crystal & symmetry & method & result \\
\hline
CsRuH2Cl8 & C2/m & ML-r2SCAN & ε_∞ (r2SCAN) 4.2 \\
B5H14C5N6O6 & P1 & ML-r2SCAN & ε_∞ (r2SCAN) 2.6 \\
Sc2Zr2O7 & Fd-3m & ML-r2SCAN & ε_∞ (r2SCAN) 4.9 \\
Ca3BN3 & P4/mmm & ML-r2SCAN & ε_∞ (r2SCAN) 5.0 \\
Ga4 Mg1 Mn2 O12 P2 & P4_2/mbc, #135 & ML-HSE06 & electronic contribution to the dielectric constant 3.1 \\
Tl2Ti4O9 & C2/m & ML-HSE06 & electronic contribution to the dielectric constant 4.7 \\
Cs2 Rh3 S4 & Fmmm, #69 & ML-r2SCAN & ε_∞ (r2SCAN) 6.7 \\
Be1 Ga4 In1 O15 Sc3 Ti1 & C2/m, #12 & ML-r2SCAN & electronic contribution to the dielectric constant 4.1 \\
Cr4 Ni1 S8 Zn1 & F-43m, #216 & ML-HSE06 & electronic contribution to the dielectric constant 8 \\
Bi4 O4 Se3 & P4/mmm, #123 & ML-HSE06 & electronic contribution to the dielectric constant 11 \\
O20 P2 Sn2 Ta4 W1 & P2_12_12, #18 & ML-HSE06 & electronic contribution to the dielectric constant 3.9 \\
O6 Sc1 V3 & P1, #1 & ML-HSE06 & electronic contribution to the dielectric constant 5.1 \\